InKSiTe4 (I222) by ML-r²SCAN → shear sound velocity 1.4 km/s
Ga21In7Al4As32 (P2) by ML-r²SCAN → shear sound velocity 2.8 km/s
ZnAgSn2Sc4 (R-3m) by ML-r²SCAN → shear sound velocity 2.3 km/s
Co16Al3Mg9Y3Sr (Pm) by ML-r²SCAN → shear sound velocity 2.8 km/s